Estimated by a model fitted to DFT

We ran surrogate HSE06 on the Mg-on-Si substitution and an interstitial N atom side by side in 4H-SiC (remark: shallow levels aren't counted) and found that its -1/-2 level below the conduction band minimum is 0.71 eV. When a single K interstitial as a nearest neighbour of the Mg_Sn substitutional defect in rutile SnO2 is calculated with estimated HSE06 (remark: shallow levels aren't counted), the ε(0/-1) referenced to the valence band edge is 0.81 eV. We ran ML-HSE06 on Ga on Si's site next to Se on O's site in alpha-quartz SiO2 (space group P3221) (remark: shallow levels aren't counted) and found that its location of ε(+1/0) above the valence band edge is 2.25 eV. We ran ML-estimated DFT-r2SCAN on vanadium hopping between interstitial positions in elemental silicon (1+ charge state) and found that its migration barrier is 1.29 eV. When the Ta_Sc-V_Sc complex in bixbyite Sc2O3 is calculated with ML-predicted HSE06, the binding energy, neutral complex from neutral partners is 6.98 eV. When the Te-on-N substitution and the Hf_Al substitutional defect side by side in wurtzite AlN (space group P63mc) is calculated with estimated HSE06 (remark: shallow levels aren't counted), the transition level above valence band (0/-1) is 5.38 eV. We ran surrogate HSE06 on a nearest-neighbor pair of substitutional tungsten on the hafnium sublattice and titanium replacing a hafnium atom in HfZrO4 (space group Pc) (an ordered alloy) (remark: shallow levels aren't counted) and found that its energy of the -4/-5 transition above the valence band top is 5.5 eV. We ran ML-estimated HSE06 on Nb on Hf's site next to interstitial Na in monoclinic HfO2 and found that its binding energy (positive if they attract) (between neutral defects) is 1.52 eV. We ran ML-predicted HSE06 on Co on the Ge site next to an extra, interstitial F atom in SiGe, ordered as zinc blende (the real alloy is random) and found that its complex binding energy, Co_Ge(-1) + F_i(-1) → Co_Ge–F_i(-2) is 0.09 eV. When the +1 state of Hf on interstitial sites in GaP (space group F-43m) (zinc-blende) is calculated with estimated HSE06, the kinetic barrier to long-range diffusion is 2.02 eV. We ran ML-estimated r2SCAN on the Ge interstitial in the -2 charge state in HfSiO4 (zircon-type) and found that its migration enthalpy is 0.73 eV. When Ge on Al's site next to Nb on La's site in rhombohedral LaAlO3 is calculated with estimated HSE06 (remark: shallow levels aren't counted), the transition level for -1/-2 relative to the VBM is 5.29 eV. When the nearest-neighbour pair of the Al_Ga substitutional defect and the P-on-Ga substitution in β-Ga2O3 (space group C2/m) is calculated with estimated HSE06, the binding energy (positive if they attract) (Al_Ga(0) + P_Ga(+2) → Al_Ga–P_Ga(+2)) is 0.03 eV. When the Y_Sn-Fe_i pair in α-SnO (space group P4/nmm) is calculated with ML-estimated HSE06 (remark: shallow levels aren't counted), the +2/+1 thermodynamic level (from VBM) is 0.33 eV. We ran estimated HSE06 on cadmium in place of one aluminum atom paired with a V_Al vacancy in θ-Al2O3 (remark: shallow levels aren't counted) and found that its ε(-3/-4) − E_V is 3.03 eV. When Cl occupying one O site and an extra Ni atom between lattice sites side by side in wurtzite ZnO is calculated with estimated HSE06, the binding energy with pair and constituents neutral is -0.01 eV. We ran ML-estimated HSE06 on Ge on Si's site next to P on Si's site in sinoite (Si2N2O) and found that its binding energy, neutral complex from neutral partners is 0.67 eV. When the nearest-neighbour pair of N at an interstitial site and the Na-on-Ga substitution in zinc-blende GaAs is calculated with surrogate HSE06 (remark: shallow levels aren't counted), the energy of the 0/-1 transition above the valence band top is 0.15 eV. We ran estimated HSE06 on Ba on Zr's site next to F on O's site in monoclinic ZrO2 and found that its binding energy (positive if they attract) (between neutral defects) is 4.1 eV. When the interstitial Pt atom in charge state +2 in zinc-blende InP is calculated with ML-HSE06, the migration barrier is 1.17 eV. When the Cu interstitial immediately neighbouring the F_i defect in Ge-I is calculated with ML-predicted HSE06, the binding energy, neutral complex from neutral partners is 1.21 eV. We ran surrogate HSE06 on the Y-on-Be substitution with P occupying one O site as its nearest neighbour in α-BeO (remark: shallow levels aren't counted) and found that its thermodynamic +3/+2 level above the valence band is 1 eV. When migration of interstitial Sr in CdTe (space group F-43m) (zinc-blende, charge +2) is calculated with ML-estimated HSE06, the long-range migration barrier is 1.05 eV. When Cr on C's site next to interstitial C in cubic diamond (C) is calculated with ML-HSE06, the binding energy of the complex formed via Cr_C(0) + C_i(-1) → Cr_C–C_i(-1) is 4.35 eV.